ML estimates

RbTlFeCrHfO<sub>5</sub>(PO<sub>4</sub>) (space group C2/m) by ML-r2SCAN -> atomisation energy per atom 5.41 eV per atom
FeCoUO<sub>6</sub> (space group P-31c) by ML-r2SCAN + SOC -> conduction-band spin splitting 0.0 meV
Ca<sub>3</sub>Ho<sub>4</sub>O<sub>9</sub> (space group R32) by ML-HSE06 -> refractive index n 1.87
CuHgBeAlTe4 (space group I-4), interstitial H by ML-r2SCAN, against HSE06's band edges -> deepest defect energy level (above the VBM or below the CBM, whichever is closer) 0.69 eV
UYb<sub>4</sub>Al (space group P4/mmm) by ML-r2SCAN -> C66 31.8 GPa
La<sub>3</sub>Ag<sub>4</sub>Sn<sub>2</sub> (space group C2/m) by ML-r2SCAN -> ⟨ε<sub>2</sub>^inter⟩ (800–2500 nm) 29.7
Sr<sub>3</sub>InCl<sub>3</sub>Br<sub>6</sub> (space group P6<sub>3</sub>/m) by ML-r2SCAN shifted to the HSE06 gap -> direct optical absorption coefficient α at λ = 589 nm 0.0 per μm
NaScO2 (space group R-3m), (0001) surface by ML-r2SCAN -> E<sub>SS</sub> − E<sub>V</sub> (filled surface states) 0.165 eV
Ca2ZnGa (space group P21/m) by ML-r2SCAN -> lowest volume plasmon energy E<sub>p</sub> 11.5 eV
R-3m RbLuO<sub>2</sub>(10-14) on Fm-3m Be<sub>2</sub>C(111) by ML-r2SCAN+rVV10 -> interface dipole potential -2.73 eV
Sc<sub>8</sub>Au<sub>2</sub>Be (space group Imm2) by ML-r2SCAN -> mass density 5.44 g/cc
C<sub>18</sub>H<sub>11</sub>F<sub>3</sub>O<sub>2</sub> (space group P1) by ML-r2SCAN+rVV10 shifted to the HSE06 gap -> n at 589 nm 1.88